Estimates, from a fitted model

For each compound: ML-estimated volume per atom V₀ [Å³]; ML-estimated T_m [kelvin]; ML-estimated modulus of compression [GPa]
Na6LiBrN2O3 | 15.90 915 30.4
Y3TmO6 (space group C2, no. 5) | 14.74 2571 147
NaNiAs2HBrO7 | 13.37 1003 49.0
H4Hg6N2NdO7 | 14.62 828 51
BaZrSePCl | 26.4 1580 52
Tm2Mo (space group Pnma) | 24.2 1537 73
K2CuAg4Sb2Te7 | 30.4 797 22.6
LuInPt | 20.6 1946 118
GaGe2Sr2 | 26.7 1266 48.1
BeCdTe2 | 27.3 1221 51
VSnBH4Pd5O3 | 11.18 1013 110
TeH10C3NCl3 (space group Cmc2_1, no. 36) | 12.97 374 10.3
SrFeSnCl9 | 27.3 570 18.4
CaP | 24.3 1697 58
HfSe | 19.07 2428 141
Ba3LaRu8O24 | 13.01 1439 117
RbK2NdCl6 (space group C2/c, no. 15) | 32.5 955 16.7
Li2Ni3 | 11.86 1045 90
HfPd0.25Mo0.75Ga | 17.16 1846 162
LiNdGe | 21.9 1524 61
ScGe6Cu6 | 14.99 1028 112
K2HoP2 | 28.8 1305 32.1
EuH2Pb2Br3O2 | 21.6 818 27.0
PbZr2Cl4O4 | 19.77 1120 40.4